Task: estimate the ML-r2SCAN+rVV10 with HSE06 band edges result for Cmcm TaB(010) on I-42d ZnSnSb2(100) (remark: this method failed a lab check).
Answer: ΦBn 0.36 eV

Task: estimate the ML-r2SCAN result for the (01-13) facet of trigonal Ca2CuIn3 (P3m1, No. 156).
Answer: workfunction 3.50 eV

Task: estimate the ML-r2SCAN result for orthorhombic Rh2IrZn8 (Immm, No. 71).
Answer: bare plasma frequency ωpl 4.59 eV

Task: estimate the ML-r2SCAN with HSE06's shift result for amorphous Nb44Ge38Se18 (remark: a learned potential made the glass; this method failed a lab check).
Answer: estimated Tauc gap 2.19 eV

Q: What does ML-r2SCAN+U give for VO[BO2F(OH)] (P212121)?
A: The modulus of rigidity is 34.0 GPa.

Q: What does ML-r2SCAN with HSE06 band edges give for La incorporated on the Sr sublattice in cubic SrSiO3 (Pm-3m, No. 221) (in the growth that favours it most) (remark: further charges may be stable)?
A: The defect formation energy at mid-gap is -1.17 eV.

Task: estimate the ML-HSE06 result for interstitial H in MgZn7O8 (Cm) (remark: further charges may be stable).
Answer: (0/+1) defect level above the top of the valence band 2.81 eV

Task: estimate the ML-HSE06 result for monoclinic Mg2ZnTeO6 (P21, No. 4).
Answer: estimated band gap 4.20 eV

Task: estimate the ML-r2SCAN+rVV10 result for the trigonal SiO2(10-10)/CaGeN2(100) interface (remark: this method failed a lab check).
Answer: work of separation per unit area 3.61 J m-2

Q: What does ML-r2SCAN give for Ti2AlN on top of InP(110)?
A: The interfacial energy per unit area (γ_int) is -0.60 J m-2.

Task: estimate the ML-r2SCAN+rVV10 with HSE06 band edges result for F-43m LiAlSi(110) on Pm-3m PbTiO3(100), fit 2.
Answer: valence-band edge of LiAlSi above that of PbTiO3 2.59 eV

Q: What does ML-r2SCAN+rVV10 give for orthorhombic C2H2O4Pb (P212121, No. 19)?
A: The electron effective mass is 3.9 m₀.

Task: estimate the ML-r2SCAN result for monoclinic YPd2Au8 (C2/m, No. 12).
Answer: bare plasma frequency ωpl 4.67 eV

Task: estimate the ML-r2SCAN result for Ta3Ir8Os3Rh4 (I4/mmm).
Answer: bulk modulus B0 340 GPa

Task: estimate the ML-r2SCAN result for the (01-12) facet of trigonal Hf3Al3Ru6C11 (P-3m1, No. 164).
Answer: surface formation energy 2.09 J m-2

Q: What does ML-r2SCAN, quasi-harmonic to first order give for cubic Fe3AlH (Pm-3m, No. 221)?
A: The r²SCAN orientation-averaged coefficient of linear thermal expansion at room temperature is 10.8 ppm/K.

Q: What does ML-HSE06 give for a Ti vacancy in monoclinic Ti7Si2Sn4Pt4Pb2Au4 (Pm, No. 6) (remark: further charges may be stable)?
A: The (0/+1) defect level above the top of the valence band is 0.17 eV.

Task: estimate the ML-r2SCAN result for the (100) surface of Ni2P (Pnma).
Answer: workfunction 4.97 eV

Task: estimate the ML-r2SCAN result for monoclinic LaZrSc3AlNiPd (Cm, No. 8).
Answer: bare plasma frequency ωpl 2.15 eV

Task: estimate the ML-r2SCAN with HSE06 band edges result for Mg on In's site in BeCdIn8As8Se2 (P21/c) (in the growth that favours it most) (remark: further charges may be stable).
Answer: defect formation energy at mid-gap 0.73 eV

Task: estimate the ML-r2SCAN result for CoSi on top of ZnTe(001).
Answer: interfacial energy per unit area (γ_int) 1.93 J m-2

Task: estimate the ML-HSE06 + spin-orbit coupling result for In0.5Al0.5Sb/In0.5625Al0.4375Sb on InAs0.5Sb0.5(001) (remark: this method failed a lab check).
Answer: conduction-band edge of In0.5625Al0.4375Sb above that of In0.5Al0.5Sb -0.07 eV

Q: What does ML-r2SCAN give for W3Tl on amorphous SiO2 (remark: a learned potential made the glass; this method failed a lab check)?
A: The effective workfunction Φ_eff is 4.09 eV.

Task: estimate the ML-r2SCAN result for rhombohedral Pt3Te (R-3, No. 148).
Answer: bare plasma frequency ωpl 2.87 eV